Task: estimate the ML-DFT-r2SCAN result for Ni3Cd on an a-SiO2 substrate (remark: a learned potential made the glass; this method failed a lab check).
Answer: effective work function 4.0 eV